Rough figures, taken from calculations and perturbed at random.

Approximate r2SCAN+rVV10 with HSE06 band edges | the 2D heterostructure GeSe/PtSe2 (remark: this method failed a lab check: barrier for holes) | valence band step from GeSe to PtSe2 | -0.27 eV
Using approximate HSE06 hybrid DFT, we find that the E_b for Na_Ca⁻¹ + v_Ca⁰ ⇌ (Na_Ca-v_Ca)⁻¹ (> 0 is attractive) for Na on Ca's site next to a vacancy of Ca in CaF2 (Fm-3m) (remark: the host may rearrange around Na_Ca–v_Ca(-1); the host may rearrange around v_Ca(0)) is 0.6 eV.
Property: change in electron Schottky barrier height; system: sample 8 of the contact of amorphous Ti0.50Si0.50 on silicon with Si replaced by In at plane 2, site 4 (4 Si neighbours); approximate r2SCAN (VASP, relaxed) value: 0.3 eV.
Applied to a C atom occupying an O lattice site next to a La atom occupying a Zr lattice site in HfZrO4 (No. 7, ordered alloy structure), approximate r2SCAN meta-GGA gives the relative energy of the most stable configuration found at 4.47 Å separation (q = -3, closest pair set to zero) as -0.6 eV.
Approximate r2SCAN+rVV10 with HSE06 band edges | single-layer SnS supported on W(100) (remark: the sheet didn't stay whole; this method failed a lab check: a barrier's change between two contacts, against spectra) | p-type barrier height | about 1.05 eV
The approximate r2SCAN+rVV10 with HSE06 band edges prediction for the conduction band step from IrF3 to ZrO2 of IrF3(10-14) covered by ferroelectric orthorhombic ZrO2(110) is 0.69 eV.
Checked the approximate r2SCAN (Ansatz, relaxing) segregation energy per defect for a (10-13) grain boundary in Ru with S for its roomy atom and got about -1.1 eV.
